At the ML-DFT-r2SCAN level, Ca2Pd3Si in R-3m, rhombohedral shows a Q_LSP (−ε′/ε″) at 633 nm of 0.6. According to ML-DFT-r2SCAN, AgCu6Sn in P4/mmm, tetragonal has a Q_LSP (−ε′/ε″) at 633 nm of 1.9. At the ML-DFT-r2SCAN level, BaZn4Al5 in P4/mmm shows a Q_LSP (−ε′/ε″) at 633 nm of 0.3. According to ML-DFT-r2SCAN, Ni2Ti2V in Immm, orthorhombic has a Q_LSP (−ε′/ε″) at 633 nm of 0.1. At the ML-DFT-r2SCAN level, RhSbSi in Cmce, orthorhombic shows a Q_LSP (−ε′/ε″) at 633 nm of 0.0. At the ML-DFT-r2SCAN level, Au3Ba2Mg4Pd in P-4m2, tetragonal shows a Q_LSP (−ε′/ε″) at 633 nm of 0.9. According to ML-DFT-r2SCAN, HfRhZnZr in P4mm, tetragonal has a Q_LSP (−ε′/ε″) at 633 nm of 0.2. At the ML-DFT-r2SCAN level, TmZn2Sn in P63/mmc shows a Q_LSP (−ε′/ε″) at 633 nm of 0.1. According to ML-DFT-r2SCAN, Ag5Sn in C2, monoclinic has a Q_LSP (−ε′/ε″) at 633 nm of 1.3. According to ML-DFT-r2SCAN, B2Fe4GeMn in I4/mcm, tetragonal has a Q_LSP (−ε′/ε″) at 633 nm of 0.1. At the ML-DFT-r2SCAN level, ThRhGa6 in P4/mmm shows a Q_LSP (−ε′/ε″) at 633 nm of 0.1. At the ML-DFT-r2SCAN level, Al14Sm5Tl3Y6 in P3, trigonal shows a Q_LSP (−ε′/ε″) at 633 nm of 0.1. At the ML-DFT-r2SCAN level, CaY10PdSe5S5 in C2/m shows a Q_LSP (−ε′/ε″) at 633 nm of 0.7. At the ML-DFT-r2SCAN level, Ba2MgSc in Fm-3m, cubic shows a Q_LSP (−ε′/ε″) at 633 nm of 0.3. At the ML-DFT-r2SCAN level, SrAg12 in I4/mmm shows a Q_LSP (−ε′/ε″) at 633 nm of 3.7. According to ML-r2SCAN+rVV10, Ca4Co7Ge6 in Im-3m, cubic has a Q_LSP (−ε′/ε″) at 633 nm of 0.1.